formula; symmetry; system; method; remark; result
Ag5In2; No. 66; (131) surface; ML-DFT-r2SCAN; -; work function 4.33 eV
Al8BC5; R-3m; -; ML-r²SCAN+rVV10; -; energy of formation -0.10 eV/atom
amorphous SiO2/HfO2 with an oxide layer of 75% Be and 25% B; -; -; ML-DFT-r2SCAN; "a learned potential made the glass; this method failed a lab check; the HfO2 is largely crystalline"; threshold shift 0.077 V
YH2 contact to ZnO(10-10); -; -; ML-DFT-r2SCAN; -; interface energy -3.59 J/m²
GaP; No. 186; (21-30) surface, from the bulk band edges; ML-DFT-r2SCAN; -; ionization energy 5.36 eV
Cu5Zn7In; Imm2; (013) surface; ML-DFT-r2SCAN; -; work function 4.39 eV
β-(InxGa1−x)2O3 (x = 0.25)/β-AlInxGa1−xO3 (x = 0.25), strained to β-In0.25Ga1.75O3 (−201); -; -; an ML model of a dielectric-dependent hybrid + spin-orbit coupling; this method failed a lab check; electron barrier from the first layer into the second 0.69 eV
amorphous Al61Ni39 oxide; -; -; ML-r²SCAN+rVV10; a learned potential made the glass; density 3.88 g/cm³
P63mc MoN(10-10) on Fm-3m NaCl(110); -; -; ML-r²SCAN+rVV10; this method failed a lab check; work of separation 0.74 J/m²
YVK4; No. 55; (211) surface; ML-RPBE; -; adsorption energy of O by RPBE -2.27 eV
Fr2CdS2; No. 72; -; ML-r²SCAN+rVV10; -; hole mass 2.58 m_e
Zn2Si2SbAs3; No. 5; terbium replacing zinc; ML-DFT-HSE06; "further charges may be stable; 4f levels left out"; transition level above valence band (0/-1) 1.35 eV
CaI2·6H2O; No. 150; -; ML-DFT-HSE06; -; electronic permittivity 2.72
VCrB2; No. 38; -; ML-DFT-r2SCAN; -; shear modulus 243 GPa
ZnxMg1−xSe (x = 0.75)/GaAs1−xPx (x = 0.4375), strained to GaAs (001); -; -; ML-HSE06 + spin-orbit coupling; this method failed a lab check; hole barrier from the first layer into the second -0.96 eV
cubic LiZn(111)/monoclinic As2Se3(010); -; -; ML-r²SCAN+rVV10 with HSE06 band edges; this method failed a lab check; electron barrier 0.96 eV
NbRuPt; No. 63; pair of Nb_Pt and Pt_Nb antisite defects, charge: 0; ML-DFT-r2SCAN; -; energy to exchange two nearby atoms 1.09 eV
Cu3AuGe; No. 63; (001) surface; ML-DFT-r2SCAN; -; surface energy 1.00 J/m2
rhombohedral BaGeF6(10-10)/hexagonal MoTe2(0001) heterojunction; -; -; ML-r²SCAN+rVV10 with HSE06 band edges; -; valence offset (film less substrate) -5.65 eV
AuCu contact to BAs(001); -; -; ML-DFT-r2SCAN; -; interface energy 0.77 J/m²
amorphous W-B-Ta-Fe (32 at.% B, 20 at.% Ta and 15 at.% Fe, balance W); -; -; ML-DFT-r2SCAN; a learned potential made the glass; density 14.54 g/cm³
V5MoSb2; P-4m2; -; ML-PBEsol + spin-orbit coupling; -; phonon-limited resistivity at 300 K 61 μΩ cm
single-layer WSi2N4/TiC(100); -; -; ML-r²SCAN+rVV10; -; unrelaxed work of separation 0.40 J/m²
BaBe3Zn3As2P2O17; No. 1; -; ML-DFT-r2SCAN; -; shear modulus 50 GPa